# Learned estimates of DFT results

Calculations on NiTi$_{4}$In$_{5}$ (space group P4/mmm) with ML-r2SCAN yield a fractional change in magnetic moment per fractional change in volume of 3.45.

With ML-r2SCAN+U, we obtain for Ca4FeTa10O30 (space group Imm2) a fractional change in magnetic moment per fractional change in volume of 0.02.

Calculations on Mn2ZnTe (space group Cmcm) with ML-r2SCAN yield a fractional change in magnetic moment per fractional change in volume of 0.36.

With ML-r2SCAN, we obtain for Ba$_{2}$Mn$_{2}$OS$_{2}$F$_{2}$ (space group I4/mmm) a fractional change in magnetic moment per fractional change in volume of 0.12.

With ML-r2SCAN, we obtain for VNi$_{4}$Ir (space group C2/m) a fractional change in magnetic moment per fractional change in volume of 8.78.

With ML-r2SCAN, we obtain for MgTa6FeSnPd4 (space group R3m) a fractional change in magnetic moment per fractional change in volume of 1.81.

With ML-r2SCAN+rVV10, we obtain for Cu$_{3}$P$_{2}$O$_{8}$ (space group P-3m1) a fractional change in magnetic moment per fractional change in volume of 0.00.

Calculations on CoTi$_{2}$Te$_{6}$ (space group C2/m) with ML-r2SCAN+rVV10 yield a fractional change in magnetic moment per fractional change in volume of 2.29.

Calculations on MgScMnGa$_{3}$As$_{4}$Se$_{3}$ (space group P-1) with ML-r2SCAN yield a fractional change in magnetic moment per fractional change in volume of 0.31.

Calculations on CoTi$_{3}$Sn$_{2}$(VO$_{4}$)$_{6}$ (space group P1) with ML-r2SCAN+U yield a fractional change in magnetic moment per fractional change in volume of 0.11.

Calculations on LuNi$_{2}$Rh (space group P4/mmm) with ML-r2SCAN yield a fractional change in magnetic moment per fractional change in volume of 1.52.

Calculations on Mn$_{2}$WS$_{4}$ (space group P2) with ML-r2SCAN yield a fractional change in magnetic moment per fractional change in volume of 0.39.